Estimates, from a fitted model

# ML-estimated elastic stiffness constant C11 [GPa]; ML-estimated bulk modulus [gigapascals]; ML-estimated formation enthalpy [eV/atom]; ML-estimated Debye temperature Θ_D [K]
Re₀.₃₈Os₀.₆₂ | 694 390 -0.11 449
FeCa₃MnO₆ (R-3c, #167) | 199 137 -2.68 504
Cd41Bi8 | 64 46.2 -0.01 121
CaIF | 66 24.4 -3.03 207
silicon monoselenide | 83 27.1 -0.43 244
Pd₄Pt | 265 212 -0.02 265
CN₀.₂₅Cl₀.₇₅ | 15.1 10.2 0.10 197
stannic chloride | 15.8 8.1 -1.07 135